Surrogate-model predictions

ML-r²SCAN predicts that Vac_C-mediated Mo_C diffusion in 3C-SiC (q=0) has a migration barrier of 5.44 eV.